Surrogate-model predictions

formula	theory	interface separation energy [J m-2]
cubic Rh2P(110)/cubic MgAg(100)	surrogate r2SCAN+rVV10	2.64